Machine-learning estimates, not calculations

compound, functional, W_sep [J/m2]
ZnGeO₃ (0001) on RbHoSe₂ (0001), ML-predicted r²SCAN+rVV10, 0.43